# Properties predicted by machine learning for real and hypothetical materials (not simulated directly)

the aluminum(111) (Fm-3m)/hafnium triselenide (101) (P2_1/m) interface was studied in ML-r2SCAN+rVV10 (remark: this method failed a lab check), where its work of separation equals 0.97 J/m².
the lanthanum disilicate (011) (P2_1/c)/bismuth scandate (010) (Cc) interface was studied in ML-r2SCAN+rVV10 (remark: this method failed a lab check), where its work of separation equals 1.18 J/m².
the molybdenum ditelluride (0001) (P6_3/mmc)/BaHfN2(001) (P4/nmm) interface was studied in ML-r2SCAN+rVV10 (remark: this method failed a lab check), where its work of separation equals 0.52 J/m².
Within ML-r2SCAN+rVV10, the CaNb2O4(010) (Pbcm)/thorium dioxide (111) (Fm-3m) interface, lattice match 3 (remark: this method failed a lab check) is found to have a work of separation of 0.79 J/m².
the thorium monotelluride (110) (Pm-3m)/potassium telluride (111) (Fm-3m) interface was studied in ML-r2SCAN+rVV10 (remark: this method failed a lab check), where its work of separation equals 0.46 J/m².
Within ML-r2SCAN+rVV10, the indium(101) (I4/mmm)/lead iodide (0001) (P6_3mc) [4H polytype] interface (remark: this method failed a lab check) is found to have a work of separation of 0.26 J/m².
Within ML-r2SCAN+rVV10, the Hf3AlN(001) (Cmcm)/bismuth tetratitanate (201) (C2/c) interface (remark: this method failed a lab check) is found to have a work of separation of 2.92 J/m².
Within ML-r2SCAN+rVV10, the titanium carbide (100) (Fm-3m)/silver aluminate (10-10) (P6_3/mmc) interface (remark: this method failed a lab check) is found to have a work of separation of 0.94 J/m².
P-6m2 LiPd(10-10) on P-4m2 HgCdTe2(001) [zincblende (100)] was studied in ML-r2SCAN+rVV10 (remark: this method failed a lab check), where its work of separation equals 1.47 J/m².
the cesium(100) (Im-3m)/lead titanate (100) (Pm-3m) interface was studied in ML-r2SCAN+rVV10 (remark: this method failed a lab check), where its work of separation equals 1.04 J/m².
Fm-3m CaF2(111) on P3m1 CuScS2(11-20) was studied in ML-r2SCAN+rVV10 (remark: this method failed a lab check), where its work of separation equals 0.69 J/m².
Within ML-r2SCAN+rVV10, the tin telluride (100) (Fm-3m)/tantalum dioxide (100) (P4_2/mnm) interface (remark: this method failed a lab check) is found to have a work of separation of 0.51 J/m².
the aluminum arsenide (110) (F-43m)/CaIn2P2(10-10) (P6_3/mmc) interface was studied in ML-r2SCAN+rVV10 (remark: this method failed a lab check), where its work of separation equals 0.60 J/m².
Within ML-r2SCAN+rVV10, Pm-3m NdZn(110) on Pnma PrScO3(100) (remark: this method failed a lab check) is found to have a work of separation of 1.74 J/m².
the beryllium oxide (11-20) (P6_3mc)/indium antimonide (111)A (F-43m) interface was studied in ML-r2SCAN+rVV10 (remark: this method failed a lab check), where its work of separation equals 0.33 J/m².
Within ML-r2SCAN+rVV10, the silver(III) oxide (010) (Fdd2)/cesium tellurium chloride (110) (Fm-3m) interface (remark: this method failed a lab check) is found to have a work of separation of 0.76 J/m².
Within ML-r2SCAN+rVV10, the molybdenum disulfide (0001) (R3m)/ruthenium diarsenide (010) (Pnnm) interface (remark: this method failed a lab check) is found to have a work of separation of 0.32 J/m².
Within ML-r2SCAN+rVV10, the lanthanum borate (101) (Pnma)/titanium disilicide (010) (Fddd) interface (remark: this method failed a lab check) is found to have a work of separation of 1.09 J/m².
Within ML-r2SCAN+rVV10, the aluminum(110) (Fm-3m)/molybdenum disilicide (110) (I4/mmm) interface (remark: this method failed a lab check) is found to have a work of separation of 2.72 J/m².
Fm-3m Li3Sb(110) on P-4m2 InGaSb2(112) [zincblende (110)] was studied in ML-r2SCAN+rVV10 (remark: this method failed a lab check), where its work of separation equals 1.17 J/m².
Within ML-r2SCAN+rVV10, P6222 NbSi2(0001) on Fm-3m ThN(100) (remark: this method failed a lab check) is found to have a work of separation of 2.56 J/m².
Within ML-r2SCAN+rVV10, the lead titanate (100) (P4mm)/TiAlN2(001) (P4/mmm) [rock salt (100)] interface (remark: this method failed a lab check) is found to have a work of separation of 3.31 J/m².
Within ML-r2SCAN+rVV10, F-43m SiC(110) on I-42d CuInSe2(110), fit 2 (remark: this method failed a lab check) is found to have a work of separation of 1.49 J/m².
the Pt2Te3(0001) (R-3m)/AgScSe2(10-10) (P-3m1) interface was studied in ML-r2SCAN+rVV10 (remark: this method failed a lab check), where its work of separation equals 0.33 J/m².
Within ML-r2SCAN+rVV10, Fm-3m Ir(110) on P-3m1 MgO2H2(0001) (remark: this method failed a lab check) is found to have a work of separation of 0.73 J/m².
the rubidium azide (100) (I4/mcm)/zirconium disulfide (0001) (P-3m1) interface was studied in ML-r2SCAN+rVV10 (remark: this method failed a lab check), where its work of separation equals 0.24 J/m².
the cobalt monosilicide (110) (P2_13)/platinum manganese (110) (P4/mmm) interface was studied in ML-r2SCAN+rVV10 (remark: this method failed a lab check), where its work of separation equals 3.49 J/m².
Within ML-r2SCAN+rVV10, P63/mmc Os(0001) on Pm-3m ZrRh3(100) (remark: this method failed a lab check) is found to have a work of separation of 5.82 J/m².
Within ML-r2SCAN+rVV10, Fm-3m Pb(111) on Cmcm ZrSi2(010) (remark: this method failed a lab check) is found to have a work of separation of 1.80 J/m².
Within ML-r2SCAN+rVV10, the barium selenide (100) (Fm-3m)/iridium oxide (100) (P4_2/mnm) interface (remark: this method failed a lab check) is found to have a work of separation of 1.30 J/m².
Within ML-r2SCAN+rVV10, the ruthenium diselenide (100) (Pa-3)/molybdenum disulfide (0001) (P6_3/mmc) interface, lattice match 2 (remark: this method failed a lab check) is found to have a work of separation of 0.43 J/m².
Within ML-r2SCAN+rVV10, P63/mmc InSe(0001) on P63mc MgTe(10-10) (remark: this method failed a lab check) is found to have a work of separation of 0.18 J/m².